Machine-learning estimates, not calculations

estimated DFT-HSE06 predicts that a sulfur–vacancy defect pair (S(P)–V(Ga)) in zincblende GaP has an association energy (neutral defects, positive if bound) of 2.82 eV.
surrogate DFT-HSE06 predicts that a boron–tin defect pair (B(N)–Sn(B)) in h-BN (remark: shallow levels aren't counted) has a (-3/-1) transition level above the valence band of 5.45 eV.
ML-predicted DFT-r2SCAN predicts that Mn migration by the interstitial mechanism in SiGe (space group F-43m) (ordered zinc-blende, charge +3) has a migration barrier of 0.92 eV.
ML-DFT-HSE06 predicts that a magnesium–sodium defect pair (Mg(Ga)–Na(Ga)) in wurtzite GaN (remark: shallow levels aren't counted) has a (-3/-2) triple acceptor level above the valence band of 1.9 eV.